These calculated values have been blurred a little, so none is exact

Calculations on Sn on Hf's site next to interstitial F in monoclinic HfO2 with approximate HSE06 (remark: Sn_Hf–F_i can rearrange into a lower defect; F_i can rearrange into a lower defect) yield a charge-conserving binding energy for Sn_Hf(-2) + F_i(-1) → Sn_Hf–F_i(-3) of 0.15 eV.
With approximate HSE06, we obtain for substitutional Sb on the Ge sublattice next to an O interstitial in diamond-cubic Ge a binding energy with the Fermi level at the conduction band's bottom of -0.1 eV.
With approximate HSE06, we obtain for the V_Ga-V_N pair in wurtzite GaN (remark: a lower state of v_Ga–v_N(+2) may be missing) a fixed-charge binding energy for v_Ga(+1) + v_N(+1) → v_Ga–v_N(+2) of 2.06 eV.
With approximate HSE06, we obtain for a single Zn atom replacing Al in the first coordination shell of a single F atom replacing O in alpha-Al2O3 [R-3c] a transition level above valence band (+1/0) of 0.32 eV.
With approximate r2SCAN, we obtain for the O interstitial in W (bcc) a migration barrier (in all three dimensions) of 0.33 eV.
With approximate HSE06, we obtain for the first-neighbour pair formed by a single Zr atom replacing Al and Ti occupying one Al site in wurtzite AlN a +2/+1 thermodynamic level (from VBM) of 3.16 eV.
Calculations on a vacancy left by a missing La atom with Sr substituting for La as its nearest neighbour in rhombohedral perovskite LaAlO3 with approximate HSE06 yield a -3/-4 charge-state transition energy above the VBM of 0.43 eV.
With approximate HSE06, we obtain for C on the O sublattice in the first coordination shell of Cl at a site normally held by O in beta-Ga2O3 [C2/m] a complex binding energy, C_O(0) + Cl_O(+1) → C_O–Cl_O(+1) of 0.13 eV.
With approximate HSE06, we obtain for the nearest-neighbour configuration of Al occupying one Si site and substitutional P on the Si site in HfSiO4 [I41/amd] a binding energy when E_F lies at mid-gap of 0.21 eV.
Calculations on an Al atom occupying a Si site next to a vacancy on the O site in zircon-type ZrSiO4 with approximate HSE06 yield an energy released by the reaction Al_Si(-1) + v_O(-1) → Al_Si–v_O(-2) of -0.51 eV.
With approximate HSE06, we obtain for one Sc atom in place of a host Zr atom in the first coordination shell of Si on the Zr sublattice in monoclinic ZrO2 [P21/c] (remark: some electrons of Sc_Zr–Si_Zr(-2) may be the host's own) a transition level above valence band (-1/-2) of 4.37 eV.
With approximate HSE06, we obtain for a nearest-neighbor pair of C at a Si site and an Al atom occupying a Si site in α-quartz SiO2 [P3221] a binding energy in the neutral charge state of 1.45 eV.
Calculations on Au interstitial in the -1 charge state in SiGe, ordered as zinc blende (the real alloy is random) with approximate HSE06 yield an energy barrier for diffusion (excluding formation) (in all three dimensions) of 0.33 eV.
With approximate HSE06, we obtain for B on Si's site next to Te on Si's site in diamond cubic Si [Fd-3m] a +1/0 level, VBM-referenced of 0.97 eV.
With approximate HSE06, we obtain for Re on W's site next to a vacancy of W in bulk 2H-WS2 a transition level above valence band (0/-1) of 0.48 eV.
With approximate HSE06, we obtain for B substituting for N immediately neighbouring C at a site normally held by N in h-BN [P63/mmc] a transition level for 0/-1 relative to the VBM of 2.97 eV.